Machine-learning estimates for materials that may not exist:

Rb₂Mg₂BiAs [P4mm, #99] was studied in ML-r²SCAN+rVV10, where its electron mass m* in the basal (ab) plane equals 0.14 m0.

Cs₃Li₂SeCl₉ [P-3m1, #164] was studied in ML-r²SCAN+rVV10, where its electron mass m* in the basal (ab) plane equals 0.9 m0.

Within ML-DFT (r2SCAN), MoSb₂O₆ [P4₃2₁2, #96] is found to have an electron mass m* in the basal (ab) plane of 4 m0.

Within ML-r²SCAN+rVV10, K₃N₂F₉ [P321, #150] is found to have an electron mass m* in the basal (ab) plane of 3 m0.

Within ML-DFT (r2SCAN), BeHgSi₂As₄ [I-4, #82] is found to have an electron mass m* in the basal (ab) plane of 0.25 m0.

Fr₄RbK₃H₈ [R-3m, #166] was studied in ML-r²SCAN+rVV10, where its electron mass m* in the basal (ab) plane equals 0.4 m0.

Within ML-r²SCAN+rVV10, TlAg2SbCl6 [R-3] is found to have an electron mass m* in the basal (ab) plane of 0.8 m0.

RbAg₂SbCl₆ [R-3, #148] was studied in ML-r²SCAN+rVV10, where its electron mass m* in the basal (ab) plane equals 1.0 m0.

Within ML-DFT (r2SCAN), LiTlSrI₆ [I-4m2, #119] is found to have an electron mass m* in the basal (ab) plane of 0.4 m0.

Within ML-DFT (r2SCAN), K2SrNb4O12 [P4/nbm] is found to have an electron mass m* in the basal (ab) plane of 0.7 m0.

Na2PtI6 [R-3] was studied in ML-r²SCAN+rVV10, where its electron mass m* in the basal (ab) plane equals 2.0 m0.

Within ML-DFT (r2SCAN), Ba₃PdBr₄F₄ [P4mm, #99] is found to have an electron mass m* in the basal (ab) plane of 1.8 m0.